Estimated by a model fitted to DFT

With ML-predicted HSE06, we obtain for the first-neighbour pair formed by Mg occupying one Sn site and substitutional Ti on the Sn site in rutile SnO2 (space group P42/mnm) (remark: shallow levels aren't counted) a +1/0 charge-state transition energy above the VBM of 0.48 eV.
With estimated HSE06, we obtain for a complex of aluminum replacing a silicon atom and an I_N substitution in β-Si3N4 a E_B (neutral) of 3.77 eV.